an IrZn/a-HfO2 stack was studied in ML-DFT-r2SCAN (remark: a learned potential made the glass; this method failed a lab check), where its Φm,eff equals 4.02 eV.
Within ML-DFT-r2SCAN, a NiRh/a-SiO2 stack (remark: a learned potential made the glass; this method failed a lab check) is found to have a Φm,eff of 4.47 eV.
Within ML-DFT-r2SCAN, an AlPt/a-Al2O3 stack, with 7 O/nm² at the interface (remark: a learned potential made the glass; this method failed a lab check) is found to have a Φm,eff of 4.89 eV.
a crystalline MoV/a-Al2O3 stack was studied in ML-DFT-r2SCAN (remark: a learned potential made the glass; this method failed a lab check), where its Φm,eff equals 4.14 eV.
Within ML-DFT-r2SCAN, MnTa on amorphous Al2O3 with 7 O/nm² between them (remark: a learned potential made the glass; this method failed a lab check) is found to have a Φm,eff of 4.59 eV.
Within ML-DFT-r2SCAN, WAl on amorphous HfO2 (remark: a learned potential made the glass; this method failed a lab check) is found to have a Φm,eff of 3.59 eV.
a WY/a-HfO2 stack was studied in ML-DFT-r2SCAN (remark: a learned potential made the glass; this method failed a lab check), where its Φm,eff equals 3.29 eV.
Within ML-DFT-r2SCAN, a Tl3Re/a-HfSiO4 stack (remark: a learned potential made the glass; this method failed a lab check) is found to have a Φm,eff of 4.03 eV.
crystalline Pd3Mo on amorphous ZrO2 was studied in ML-DFT-r2SCAN (remark: a learned potential made the glass; this method failed a lab check), where its Φm,eff equals 4.49 eV.
Within ML-DFT-r2SCAN, crystalline Hf on amorphous SiO2 (remark: a learned potential made the glass; this method failed a lab check) is found to have a Φm,eff of 3.66 eV.
Within ML-DFT-r2SCAN, largely disordered Zr3Ru on amorphous HfO2 (remark: a learned potential made the glass; this method failed a lab check) is found to have a Φm,eff of 3.56 eV.
a Sb3Be/a-ZrO2 stack, with 2 O/nm² at the interface was studied in ML-DFT-r2SCAN (remark: a learned potential made the glass; this method failed a lab check), where its Φm,eff equals 4.10 eV.